KYGeS4 in P21; ML-DFT-HSE06; estimated band gap Eg: 3.5 eV
a-Ta₂O₅-ZrO₂-SiO₂ (42.3 mol% ZrO₂ and 11.7 mol% SiO₂, balance Ta₂O₅); ML-r2SCAN with HSE06's shift (remark: a learned potential made the glass; this method failed a lab check); estimated Tauc gap energy ET: 4.8 eV